Estimated by a model fitted to DFT

Calculations on a nearest-neighbor pair of a chromium atom at an interstitial site and phosphorus substituting for nitrogen in wurtzite GaN (space group P63mc) with ML-HSE06 yield a binding energy of the complex formed via P_N(0) + Cr_i(+1) → P_N–Cr_i(+1) of 0.32 eV. With estimated HSE06, we obtain for the nearest-neighbour pair of Mg on the Si sublattice and an interstitial N atom in α-quartz SiO2 a pair binding energy at total charge 0 of 3.44 eV. With ML-estimated HSE06, we obtain for Cl on the C site paired with a Re atom occupying a Si site in 4H-SiC a pair binding energy (Cl_C(0) + Re_Si(0) → Cl_C–Re_Si(0)) of 2.83 eV. With estimated HSE06, we obtain for the nearest-neighbour configuration of B at a site normally held by Hf and one K atom in place of a host Hf atom in monoclinic HfO2 (space group P21/c) a binding energy of the 0 complex of 2.45 eV. With ML-estimated HSE06, we obtain for Fe on Al's site next to Si on Al's site in alpha-Al2O3 (space group R-3c) a binding energy with pair and constituents neutral of 4.03 eV. Calculations on interstitial F next to interstitial Si in Si-I with ML-predicted HSE06 yield a binding energy associated with F_i(+1) + Si_i(0) → F_i–Si_i(+1) of 1.98 eV.